Predictions of a model fitted to DFT for materials that may not exist.

[ML-r²SCAN] K5GeAs3 [P21/c]: estimated E_gap = 1.09 eV
[ML-r²SCAN] Ti7FeC6N2 [Fm-3m]: estimated E_gap = 0.00 eV